# Output of a DFT surrogate for real and hypothetical materials

Task: estimate the ML-r²SCAN+rVV10 with HSE06 band edges result for an Ag vacancy defect in ordered AgAlTe$_{1.5}$S$_{0.5}$ (C2) (remark: further charges may be stable).
Answer: (1-/0) acceptor level above the valence band 0.08 eV

Task: estimate the ML-DFT (r2SCAN) result for calcium sulphate (Pmn2$_1$) (remark: without LO-TO splitting).
Answer: maximum zone-center phonon frequency (no LO-TO splitting) 1198 cm⁻¹

Q: What does ML-r²SCAN+rVV10 with HSE06 band edges give for the Li$_2$CO$_3$(001)/Pt(111) interface?
A: The n-type barrier height is 5.04 eV.

Task: estimate the ML-hybrid DFT (HSE06) result for K4La3NpS8 (R-3m).
Answer: estimated band gap E$_g$ 1.99 eV

Q: What does ML-r²SCAN+rVV10 give for 2L-CuInP$_2$Se$_6$ (remark: this method failed a lab check)?
A: The W$_{sep}$ is 0.277 J/m².

Q: What does ML-r²SCAN+rVV10 give for the AlN(11−20)/Sr(111) interface (remark: this method failed a lab check)?
A: The ideal work of separation is 1.20 J/m².

Q: What does ML-DFT (r2SCAN) give for amorphous Ta$_2$O$_5$–TeO$_2$ (52.7 mol% Ta$_2$O$_5$, 47.3 mol% TeO$_2$) (remark: a learned potential made the glass)?
A: The static relative permittivity ε$_r$ is 20.2.

Q: What does ML-r²SCAN+rVV10 give for Cs$_6$Tl$_5$AlBr$_{18}$ (P2$_1$)?
A: The shear modulus is 5.9 GPa.

Q: What does ML-DFT (r2SCAN) give for a neutral N vacancy in TiNbN (P3121) (N-rich)?
A: The formation energy E$_f$ is 4.21 eV.

Task: estimate the ML-DFT (r2SCAN) result for Sc$_2$TcGe$_2$O$_9$ (P3$_1$).
Answer: bulk modulus K 174 GPa

Task: estimate the ML-DFT (r2SCAN) result for amorphous Cu$_{54}$N$_{46}$ (remark: a learned potential made the glass; the modulus is about 15% above a fully relaxed glass's).
Answer: Young's modulus (Y) 62 GPa

Q: What does ML-r²SCAN+rVV10 give for the ordered Cr$_2$Se$_{1.5}$S$_{1.5}$(0001) surface (R3) (from the bulk band edges)?
A: The E$_{vac}$ − E$_{VBM}$ is 5.75 eV.

Task: estimate the ML-r²SCAN+rVV10 result for a dilute Sc solute in C (P63/mmc).
Answer: ΔH$_{sol}$ (elemental solute reference) 5.05 eV

Task: estimate the ML-DFT (r2SCAN) result for ordered RbMg$_{0.5}$Cd$_{0.5}$F$_3$ (P4/mmm).
Answer: effective mass of holes 1.80 mₑ

Q: What does ML-hybrid DFT (HSE06) give for the Ge$_6$Te$_2$SeO$_{15}$(201) surface (P2$_1$/m) (from the bulk band edges)?
A: The E$_{vac}$ − E$_{VBM}$ is 7.84 eV.

Q: What does ML-DFT (r2SCAN) give for ordered Sr$_{0.5}$Ca$_{0.5}$SnO$_3$ (P4/mmm)?
A: The high-frequency dielectric constant is 3.91.

Task: estimate the ML-DFT (r2SCAN) result for ThY$_2$Ag$_3$ (P1).
Answer: enthalpy of formation -0.22 eV/atom

Task: estimate the ML-DFT (r2SCAN) result for the ordered YAl$_{0.5}$In$_{0.5}$Ir$_4$(001) surface (P2/m).
Answer: E$_{surf}$ 1.88 J/m²

Q: What does ML-r²SCAN with HSE06 band edges give for Nb replacing Zr in NaCuZrS$_3$ (Cmcm) (remark: further charges may be stable)?
A: The (0/1+) donor level above the valence band is 0.75 eV.

Q: What does ML-HSE06 on a learned potential's paths give for migration of the Na interstitial in NaInS$_2$ (I-42d) (ion charge: 2, path: the easiest)?
A: The activation energy for migration is 0.27 eV.

Task: estimate the ML-DFT (r2SCAN) result for Ca$_3$Al$_2$Si$_2$ (Immm).
Answer: bulk modulus K 53 GPa

Task: estimate the ML-DFT (r2SCAN) result for Na2Mo2O5(SeO3)2 (C2/c).
Answer: high-frequency dielectric constant 3.75

Q: What does ML-r²SCAN+rVV10 with HSE06 band edges give for Fm-3m LiF(100) on P42/mnm SnO2(100)?
A: The band offset VBM(film) − VBM(substrate) is -1.82 eV.

Task: estimate the ML-r²SCAN+rVV10 result for NiSi$_2$(111)/single-layer GeS.
Answer: unrelaxed work of adhesion 1.08 J/m²